ML estimates for known or invented materials (not calculations)

- RbK2P [Fm-3m, no. 225]: ML-HSE predicted band gap 1.7 eV
- amorphous aluminum-iron-tellurium-selenium (57 at.% Al, 6 at.% Fe, 18 at.% Te and 19 at.% Se): ML-r2SCAN+rVV10 (remark: a learned potential made the glass) mass density (ρ) 3.9 g/cm3